Within ML-r2SCAN+rVV10, amorphous Ta44Mg43Ti13 oxide (remark: a learned potential made the glass) is found to have a tensile modulus of 111 GPa.
Within ML-r2SCAN, C$_{3}$Tl$_{4}$Zr$_{4}$ [R$\bar{3}$m] is found to have a room-temperature resistivity of 21.3 μΩ cm.
Within ML-r2SCAN, a neutral O monovacancy ($\mathrm{V_{O}}$) in C$_{11}$H$_{19}$N$_{3}$O$_{3}$ [P1] (O-rich conditions) is found to have an E$_{f}$ of 3.04 eV.
Within an ML model of a learned potential, a-Ga$_{31}$Si$_{28}$Ge$_{22}$S$_{13}$As$_{6}$ is found to have a density of 4.21 g/cc.